Estimated by a model fitted to DFT

{"compound": "Ag2F (10-10)/Ba3P4 (110)", "method": "surrogate r2SCAN+rVV10", "remark": "this method failed a lab check: work of separation", "separation work [J m⁻²]": 1.7}
{"compound": "ZnO (10-10)/GdVO4 (110)", "method": "surrogate r2SCAN+rVV10", "separation work [J m⁻²]": 1}
{"compound": "Ti2InN (0001)/NdS2 (100)", "method": "surrogate r2SCAN+rVV10", "remark": "this method failed a lab check: work of separation", "separation work [J m⁻²]": 2.6}
{"compound": "F-43m GaP(100) on P-4m2 Si3Ge(112) [diamond structure (110)]", "method": "surrogate r2SCAN+rVV10", "separation work [J m⁻²]": 2.3}
{"compound": "Nb2O5 (001)/BeF2 (10-11)", "method": "surrogate r2SCAN+rVV10", "separation work [J m⁻²]": 0.9}
{"compound": "Ta (111)/VIr3 (111)", "method": "surrogate r2SCAN+rVV10", "separation work [J m⁻²]": 5}
{"compound": "BaAgSb (0001)/ZnSnF6 (01-12)", "method": "surrogate r2SCAN+rVV10", "separation work [J m⁻²]": 0.8}
{"compound": "K2O (111)/Ba2PCl (0001)", "method": "surrogate r2SCAN+rVV10", "separation work [J m⁻²]": 0.3}
{"compound": "Ba3Nb2O8 (01-12)/SnF4 (001)", "method": "surrogate r2SCAN+rVV10", "separation work [J m⁻²]": 0.4}
{"compound": "Co2MnSi (110)/Na3OCl (110)", "method": "surrogate r2SCAN+rVV10", "remark": "this method failed a lab check: work of separation", "separation work [J m⁻²]": 0.7}
{"compound": "Cmcm FeAl6(001) on P63/mmc Ta2AlC(0001)", "method": "surrogate r2SCAN+rVV10", "separation work [J m⁻²]": 4.3}
{"compound": "InP (100)/MgS (100)", "method": "surrogate r2SCAN+rVV10", "separation work [J m⁻²]": 0.4}
{"compound": "film of Ce (001) on W2C (101) (ζ-Fe2N structure)", "method": "surrogate r2SCAN+rVV10", "remark": "this method has passed no lab check, and failed one on pairs that react", "ideal work of separation (W_sep) [J m⁻²]": 4.1}
{"compound": "Pnma Nb2C(011) on P-421c Pd4Se(100)", "method": "surrogate r2SCAN+rVV10", "separation work [J m⁻²]": 4.2}
{"compound": "Nb3S4 (11-20)/Sn (100)", "method": "surrogate r2SCAN+rVV10", "separation work [J m⁻²]": 0.8}
{"compound": "ZrTe3 (001)/LaS (100)", "method": "surrogate r2SCAN+rVV10", "separation work [J m⁻²]": 1.4}
{"compound": "P6/mmm NbAu2(11-20) on P21/c XeF4(10-2)", "method": "surrogate r2SCAN+rVV10", "remark": "this method failed a lab check: work of separation", "separation work [J m⁻²]": 3.9}
{"compound": "NbAs (101)/LiGa (110)", "method": "surrogate r2SCAN+rVV10", "separation work [J m⁻²]": 2}
{"compound": "PtSe2 (0001)/TmIn3 (111)", "method": "surrogate r2SCAN+rVV10", "separation work [J m⁻²]": 1}
{"compound": "B13C2 (01-15)/TiIr3 (111)", "method": "surrogate r2SCAN+rVV10", "separation work [J m⁻²]": 4.4}
{"compound": "Os (0001)/ScPd3 (111)", "method": "surrogate r2SCAN+rVV10", "separation work [J m⁻²]": 4.7}
{"compound": "HoS (100)/AuZn (100)", "method": "surrogate r2SCAN+rVV10", "separation work [J m⁻²]": 1.7}
{"compound": "Pm-3m HoMg(110) on Pn-3m Cu2O(110)", "method": "surrogate r2SCAN+rVV10", "remark": "this method failed a lab check: work of separation", "separation work [J m⁻²]": 3.3}
{"compound": "Immm Nb3B4(001) on Fd-3m Bi2Ru2O7(100)", "method": "surrogate r2SCAN+rVV10", "separation work [J m⁻²]": 4.2}
{"compound": "Ta2C (10-10)/NiF2 (110)", "method": "surrogate r2SCAN+rVV10", "remark": "this method failed a lab check: work of separation", "separation work [J m⁻²]": 1.8}
{"compound": "RuO2 (110)/Zn3Mo2O9 (101)", "method": "surrogate r2SCAN+rVV10", "remark": "this method failed a lab check: work of separation", "separation work [J m⁻²]": 1.2}
{"compound": "Ca2Pt3O8 (0001)/6H SiC (0001)A", "method": "surrogate r2SCAN+rVV10", "separation work [J m⁻²]": 3.5}
{"compound": "Fm-3m Ca(100) on I-42m Cu2CdSnS4(001)", "method": "surrogate r2SCAN+rVV10", "remark": "this method failed a lab check: work of separation", "separation work [J m⁻²]": 3.9}
{"compound": "V3Si (110)/BeTe (110)", "method": "surrogate r2SCAN+rVV10", "remark": "this method failed a lab check: work of separation", "separation work [J m⁻²]": 2.3}
{"compound": "Co2AlSi2 (0001)/PtIn2 (111)", "method": "surrogate r2SCAN+rVV10", "separation work [J m⁻²]": 1.7}
{"compound": "ZnGa2Te4 (100)/SrS (100)", "method": "surrogate r2SCAN+rVV10", "separation work [J m⁻²]": 0.3}
{"compound": "Ge (111)/BaAgP (0001)", "method": "surrogate r2SCAN+rVV10", "separation work [J m⁻²]": 0.9}